According to ML-r2SCAN, Hf6AuSn in Pm-3 has a real part ε_1 of the complex permittivity for 633 nm light of -12.